Machine-learning estimates, not calculations

alpha-quartz SiO2 in P3221, complex of As on the Si sublattice and Na on the Si sublattice at nearest-neighbour separation by ML-HSE06 (remark: shallow levels aren't counted) → -2/-4 level relative to the VBM 6.74 eV
cubic diamond (C), P on C's site next to interstitial H by estimated HSE06 (remark: shallow levels aren't counted) → +2/+1 thermodynamic level (from VBM) 0.53 eV
3C-SiC, B on Si's site next to Be on C's site by ML-HSE06 (remark: shallow levels aren't counted) → ε(-1/-2) above the valence band maximum 1.89 eV
diamond cubic Si in Fd-3m, #227, vanadium in an interstitial position paired with Co in an interstitial position by estimated hybrid DFT (HSE06) (remark: shallow levels aren't counted) → charge-state transition level (0/1+) referenced to the VBM 0.75 eV
zinc-blende GaAs in F-43m, complex of substitutional fluorine on the arsenic sublattice and potassium substituting for gallium by ML-HSE06 (remark: shallow levels aren't counted) → thermodynamic charge transition level (0/-2) from the valence band 1.22 eV
monoclinic ZrO2, C_O-Mo_Zr complex by ML-estimated HSE06 (remark: shallow levels aren't counted) → +4/0 ionization level above the VBM 2.46 eV
zincite (ZnO), nearest-neighbor pair of a C interstitial and Zr on the Zn site by estimated HSE06 (remark: shallow levels aren't counted) → +3/+2 ionization level above the VBM 0.53 eV
MgO in Fm-3m, Ga_Mg-Cu_i pair by estimated HSE06 (remark: shallow levels aren't counted) → ε(+2/0) − E_V 4.93 eV